Values estimated by a neural network for real and hypothetical materials (not calculations):

[ML-r²SCAN+rVV10] AgAl₅S₈ [R3̄m], neutral Al-site vacancy, Al-rich regime: formation energy = 4.46 eV
[ML-RPBE] NbCuSiAs(001) surface [P4/nmm]: adsorption energy of CH3 by RPBE = 0.69 eV
[ML-r2SCAN] La₂Pd₄CuSn₃(100) surface [P4̄m2]: surface energy = 1.04 J/m²
[ML-HSE06 with spin–orbit coupling] Ge/Si0.96875Ge0.03125 on Si0.5Ge0.5(001) (remark: this method failed a lab check): electron barrier from the first layer into the second = -0.65 eV